Machine-learning estimates for materials that may not exist (not simulated directly):

When the (210) surface of Mg6GeO8 (space group Fm-3m) is calculated with ML-r2SCAN, the surface energy is 1.91 J/m².